ML estimates for materials that may not exist

With ML-HSE06, we obtain for F at the O position in dysprosium iodate (Dy(IO3)3) (P21/c) (remark: further charges may be stable; 4f levels left out) a transition level above valence band (+1/0) of 2.61 eV. Calculations on a native Mg interstitial in Mg3N4W (Pmn21) with ML-r2SCAN with HSE06 band edges (remark: further charges may be stable) yield a transition level above valence band (+1/0) of 3.85 eV. With ML-HSE06, we obtain for a native Se interstitial in CMo2Se3 (P3m1) (remark: further charges may be stable) a transition level above valence band (+1/0) of 0.27 eV. Calculations on F at the O position in calcium metaphosphate (CaP2O6) (Cc) with ML-r2SCAN with HSE06 band edges (remark: further charges may be stable) yield a transition level above valence band (+1/0) of 4.51 eV. With ML-HSE06, we obtain for Nb at the Si position in AsMg2Sb3Si2 (C2) (remark: further charges may be stable) a transition level above valence band (+1/0) of 0.31 eV. Calculations on Fe at the In position in ordered InAs0.5P0.5 (P-4m2) with ML-r2SCAN+rVV10 with HSE06 band edges (remark: further charges may be stable) yield a transition level above valence band (+1/0) of 0.04 eV. With ML-HSE06, we obtain for a native F interstitial in AgF11Nb2 (Ibam) (remark: further charges may be stable) a transition level above valence band (+1/0) of 0.65 eV. With ML-HSE06, we obtain for O at the As position in As2BeSn (I-42d) (remark: further charges may be stable) a transition level above valence band (+1/0) of 0.08 eV. Calculations on La at the Ca position in calcium fluorovanadate (Ca5V3O12F) (P63/m) with ML-HSE06 (remark: further charges may be stable) yield a transition level above valence band (+1/0) of 4.51 eV. With ML-HSE06, we obtain for I at the Se position in Ca3S2Se (P-3m1) (remark: further charges may be stable) a transition level above valence band (+1/0) of 3.07 eV. With ML-DD-RSH-CAM, we obtain for Se at the P position in AsIn3P2 (Cc) (remark: further charges may be stable) a transition level above valence band (+1/0) of 1.11 eV. Calculations on a native Si interstitial in N10Si7Sr (P1) with ML-HSE06 (remark: further charges may be stable) yield a transition level above valence band (+1/0) of 3.48 eV. With ML-r2SCAN+rVV10 with HSE06 band edges, we obtain for Se on the Zr site in ordered ZrTe0.5Se1.5 (Cc) (remark: further charges may be stable) a transition level above valence band (+1/0) of 0.05 eV. With ML-HSE06, we obtain for Cl at the O position in ordered W0.5Mo0.5O3 (Amm2) (remark: further charges may be stable) a transition level above valence band (+1/0) of 2.44 eV. With ML-DD-RSH-CAM, we obtain for Al on Ge's site in BaGeTeO6 (P312) (remark: further charges may be stable) a transition level above valence band (+1/0) of 1.73 eV. Calculations on La on Ba's site in BaGa2Si2O8 (C2/c) with ML-DD-RSH-CAM (remark: further charges may be stable) yield a transition level above valence band (+1/0) of 7.28 eV. Calculations on F at the Se position in CaSe3 (P-421m) with ML-HSE06 (remark: further charges may be stable) yield a transition level above valence band (+1/0) of 0.51 eV. Calculations on Al at the Mg position in ordered Mg0.5Cd0.5Se (P-4m2) with ML-r2SCAN+rVV10 with HSE06 band edges (remark: further charges may be stable) yield a transition level above valence band (+1/0) of 2.47 eV. Calculations on a H interstitial defect in AcBrMoO4 (C2/m) with ML-DD-RSH-CAM (remark: further charges may be stable) yield a transition level above valence band (+1/0) of 2.60 eV. Calculations on W at the Nb position in alpha-niobium oxyphosphate with ML-r2SCAN with HSE06 band edges (remark: further charges may be stable) yield a transition level above valence band (+1/0) of 3.49 eV. With ML-HSE06, we obtain for S at the As position in AsCa (P-62m) (remark: further charges may be stable) a transition level above valence band (+1/0) of 0.08 eV. Calculations on As on Th's site in Li4Th3Ag2As6 (P2/c) with ML-r2SCAN with HSE06 band edges (remark: further charges may be stable) yield a transition level above valence band (+1/0) of 0.23 eV. Calculations on In at the Cd position in Cd2GeP4Sn (I-4) with ML-HSE06 (remark: further charges may be stable) yield a transition level above valence band (+1/0) of 1.43 eV. With ML-r2SCAN+rVV10 with HSE06 band edges, we obtain for Pb at the Tl position in AgTeTl (Pnma) (remark: further charges may be stable) a transition level above valence band (+1/0) of 1.09 eV. With ML-r2SCAN with HSE06 band edges, we obtain for Si at the Ga position in Ga3LuO6 (P-1) (remark: further charges may be stable) a transition level above valence band (+1/0) of 4.49 eV. Calculations on Si on Ge's site in GaGeSiP (Cc) with ML-HSE06 (remark: further charges may be stable) yield a transition level above valence band (+1/0) of 0.01 eV. With ML-HSE06, we obtain for interstitial O in LiPO3 (R-3) (remark: further charges may be stable) a transition level above valence band (+1/0) of 1.61 eV. With ML-HSE06, we obtain for Br at the S position in Ga2S4Te (I4/m) (remark: further charges may be stable) a transition level above valence band (+1/0) of 1.59 eV. Calculations on a H interstitial defect in barium zirconium sulfide (BaZrS3) (Pnma) with ML-r2SCAN+rVV10 with HSE06 band edges (remark: further charges may be stable) yield a transition level above valence band (+1/0) of 1.83 eV. With ML-DD-RSH-CAM, we obtain for Sb at the Li position in Li2N10Zr7 (C2/m) (remark: further charges may be stable) a transition level above valence band (+1/0) of 2.07 eV. Calculations on interstitial P in BaGeP2 (I-42d) with ML-HSE06 (remark: further charges may be stable) yield a transition level above valence band (+1/0) of 0.61 eV. Calculations on Sr on the Y site in SrTe4Y2 (C2/m) with ML-DD-RSH-CAM (remark: further charges may be stable) yield a transition level above valence band (+1/0) of 0.01 eV.